# Output of a DFT surrogate

Q: What does ML-r²SCAN+rVV10 with HSE06 band edges give for Fm-3m NbN(100) on P63/m Ba4Ta2O9(0001) (remark: this method failed a lab check)?
A: The ΦBn is 4.04 eV.

Q: What does ML-r²SCAN+rVV10 give for melt-quenched amorphous Ge0.9Al0.1O1.95 (remark: a learned potential made the glass)?
A: The mass density (ρ) is 3.57 g cm⁻³.

Task: estimate the ML-DFT (r2SCAN) result for In2(TeO3)3 in #62.
Answer: electron effective mass 1.63 m₀

Task: estimate the ML-DFT (r2SCAN) result for a (0001) slab of Sc3TiFe8 in #160.
Answer: surface formation energy 2.28 J/m^2

Task: estimate the ML-r²SCAN+U result for the (112) surface of MnSc2SeO8 in Cmmm.
Answer: surface formation energy 1.00 J/m^2

Q: What does ML-DFT (r2SCAN) give for Lu2B4O9 in P-1?
A: The effective mass (holes) is 8.8 m₀.

Q: What does ML-DFT (r2SCAN) give for Ti3Cd on a HfO2 substrate (remark: a learned potential made the glass; this method failed a lab check)?
A: The WF_eff is 3.55 eV.

Task: estimate the ML-r²SCAN+rVV10 result for Nb4Pt4In3Ga in P-43m.
Answer: heat of formation -0.57 eV atom⁻¹

Task: estimate the ML-RPBE result for the (11-20) surface of Fe4Ni8B3 in P-31m.
Answer: surface formation energy 2.04 J/m^2

Task: estimate the ML-r²SCAN+rVV10 with HSE06 band edges result for Pd(001)/fluorite-type ThO2(111).
Answer: ΦBn 3.06 eV

Task: estimate the ML-HSE06 + spin-orbit coupling result for GaAs0.9375P0.0625/Al0.6875Ga0.3125As on InP(110) (remark: this method failed a lab check).
Answer: valence band offset (first layer relative to the second layer) 0.36 eV

Q: What does ML-DFT (r2SCAN) give for melt-quenched amorphous In2O3-SiO2-Ga2O3 (41.2 mol% In2O3 and 11.5 mol% Ga2O3, balance SiO2) (remark: a learned potential made the glass)?
A: The static k value is 11.1.

Q: What does ML-r²SCAN+rVV10 with HSE06 band edges give for the TiN(100)/single-layer GaSe contact (remark: this method failed a lab check)?
A: The ΦBn is 0.26 eV.

Task: estimate the ML-DFT (r2SCAN) result for a dilute Mo solute in Nb in Im-3m.
Answer: enthalpy of solution from the pure element -0.27 eV

Q: What does ML-DFT (r2SCAN) give for an isolated Mg solute atom in zirconium in #191?
A: The enthalpy of solution from the pure element is 0.26 eV.

Q: What does ML-hybrid DFT (HSE06) give for Rb2Y2PuO6 in #12?
A: The predicted band gap is 3.40 eV.

Q: What does ML-PBEsol + spin-orbit coupling give for TiMnFe4 in #156?
A: The electron-phonon resistivity at 300 K is 42.6 μΩ cm.

Q: What does an ML model of a dielectric-dependent hybrid + spin-orbit coupling give for PbZr0.75Ti0.25O3/K0.5Na0.5TaO3 on Ba0.5Pb0.5HfO3(001) (remark: this method failed a lab check)?
A: The valence band offset (first layer relative to the second layer) is 0.66 eV.

Task: estimate the ML-hybrid DFT (HSE06) result for As on Se's site in As2Se3 in P-1 (remark: further charges may be stable).
Answer: (0/-) defect level above the top of the valence band 0.96 eV

Task: estimate the ML-DFT-PBEsol result for MgHf3N4 in #194.
Answer: B0 238 GPa

Task: estimate the ML-r²SCAN with HSE06 band edges result for PtIn2 deposited on 4H-SiC(000-1) (remark: this method failed a lab check).
Answer: ΦBn 1.37 eV

Q: What does ML-DFT (r2SCAN) give for a (100) slab of HoGa4 in #74?
A: The surface formation energy is 0.91 J/m^2.

Q: What does ML-DFT (r2SCAN) give for crystalline Mo3TiN4 on a ZrO2 substrate (remark: a learned potential made the glass; this method failed a lab check)?
A: The WF_eff is 3.80 eV.

Q: What does ML-DFT (r2SCAN) give for a (11-23) slab of AlVO3 in #161 (from the bulk band edges)?
A: The IP is 5.08 eV.